Machine-learning estimates, not calculations

surrogate r²SCAN+rVV10 gives Rh (111) bonded to Mo2N (100) (anti-anatase structure) (remark: this method has passed no lab check, and failed one on pairs that react) a work of separation of 4.19 J/m².